Crystal  Space group  Functional  m_e* [m₀]
Eu(NH3)2Cl2  I-4m2  ML-r2SCAN+rVV10  0.4